# Learned estimates of DFT results for possibly hypothetical materials

## Ir(110)/ML SnS
ML-r2SCAN+rVV10 results
work of separation without relaxation: 3.60 J/m²

## HgMg2S3 [#43], substitutional promethium on the mercury site, in the growth that favours it most
ML-r2SCAN with HSE06 band edges results
remark: further charges may be stable
formation energy with the Fermi level at midgap: 0.86 eV

## OsNb4TaSrRa2O18 [#4]
ML-DFT-r2SCAN results
effective hole mass: 11.2 m0

## Rh2Si2O7 [#227]
ML-DFT-HSE06 results
electronic part of the relative permittivity (εel): 5.32

## a-Ge–Si–Sb–S (29 at.% Ge, 7 at.% Si, 50 at.% Sb and 14 at.% S)
ML-r2SCAN+D3 results
remark: a learned potential made the glass
estimated Eg (without band tails): 1.09 eV

## junction between La0.5Y0.5Al0.75In0.25O3 and BaSn0.25Ti0.75O3, strained to PbHf0.75Sn0.25O3 (001)
an ML model of a dielectric-dependent hybrid + SOC results
remark: this method failed a lab check
CBO (BaSn0.25Ti0.75O3 relative to La0.5Y0.5Al0.75In0.25O3): -2.72 eV

## PdTl2Br4 [#123]
ML-r2SCAN and r2SCAN+rVV10 results
ε(0): 10.0

## Rh3MoAg2K6Se12 [#2]
ML-r2SCAN+rVV10 results
shear modulus G: 13.6 GPa

## Y24PdAl7O48 [Cm]
ML-DFT-HSE06 results
estimated bandgap: 2.30 eV

## CaNiSO [#129], (001) slab
ML-DFT-r2SCAN results
specific surface energy: 0.68 J/m²

## RuTi gate electrode on amorphous ZrO2
ML-DFT-r2SCAN results
remark: a learned potential made the glass; this method failed a lab check
effective workfunction Φ_eff: 3.94 eV

## a-P-B-Hf-O-N (cation ratio P:B:Hf = 35:34:31, N/(N+O) = 0.18)
ML-r2SCAN+rVV10 results
remark: a learned potential made the glass
E_form: -2.56 eV/atom

## Au(001) bonded to ScPO4(100) (zircon type)
ML-r2SCAN+rVV10 results
remark: this method failed a lab check
W_sep: 0.55 J/m²

## junction between In0.625Ga0.375As and Al0.9375Ga0.0625As, strained to In0.0625Ga0.9375As (001)
ML-HSE06 + SOC results
remark: this method failed a lab check
CBO (Al0.9375Ga0.0625As relative to In0.625Ga0.375As): 0.66 eV

## Cr4Mo5V [#123], neutral molybdenum vacancy, Mo-rich
ML-DFT (LDA) results
energy of formation: 3.10 eV

## C10H8O3 [#2]
ML-r2SCAN+rVV10 results
electron effective mass: 5.3 m0